Predictions of a model fitted to DFT for known or invented materials (not first-principles results)

When Cs24Pr8BiSb15O48 in P3m1 is calculated with ML-r2SCAN0, the high-frequency dielectric constant is 3.19. When Ni3O2(BO3) in Pbam is calculated with ML-HSE06, the predicted energy band gap is 0.23 eV. When amorphous Si0.05As0.55Sb0.04Te0.08Se0.28 is calculated with ML-r2SCAN+D3 (remark: a learned potential made the glass), the formation energy is 0.02 eV atom⁻¹. When BL CrNiSe4 is calculated with ML-r2SCAN+rVV10 (remark: this method failed a lab check), the work of separation is 0.430 J/m². When amorphous Sb89Mg11 oxynitride with 37% N is calculated with an ML model of a learned potential, the specific mass is 5.03 g/cm³. We ran ML-r2SCAN on Ir2Al5 in Cccm and found that its plasma energy is 3.44 eV. We ran ML-r2SCAN on Sr2Au3Pd2 in R-3m and found that its shear modulus of elasticity is 23.4 GPa. We ran ML-r2SCAN+rVV10 on BL PbF4 (remark: this method failed a lab check) and found that its work of separation is 0.437 J/m². When Ta7InB3TeC2 in Cmm2 is calculated with ML-r2SCAN, the K0 is 202 GPa. We ran ML-r2SCAN on N in R-3m and found that its mean linear CTE at 300 K is 32.2 ppm/°C. When BL WGeCl5 is calculated with ML-r2SCAN+rVV10 (remark: this method failed a lab check), the work of separation is 0.212 J/m². When Ca10V6O25(0001) surface in P-6 (from the bulk band edges) is calculated with ML-r2SCAN+rVV10, the ionization energy is 5.46 eV.